Estimated by a model fitted to DFT

cubic SrMg(111)/hexagonal Hf(10-11)
functional: ML-predicted r²SCAN+rVV10
work of separation: 2.1 J/m²

C15 HfMo2(100)/rhombohedral KDyS2(10-14)
functional: ML-predicted r²SCAN+rVV10
remark: this method failed a lab check: work of separation
work of separation: 1.6 J/m²

P4/nmm BiOI(001) on I-42d CaGeN2(001)
functional: ML-predicted r²SCAN+rVV10
work of separation: 0.4 J/m²

perovskite Ti3AlC(111)/cubic SrS(100)
functional: ML-predicted r²SCAN+rVV10
remark: this method failed a lab check: work of separation
work of separation: 1 J/m²